Surrogate-model predictions

monoclinic HfO2 in P21/c, nearest-neighbor pair of an extra, interstitial copper atom and a lithium atom occupying a hafnium site; surrogate HSE06; reaction energy gain for Li_Hf(-1) + Cu_i(+2) → Li_Hf–Cu_i(+1) 1.82 eV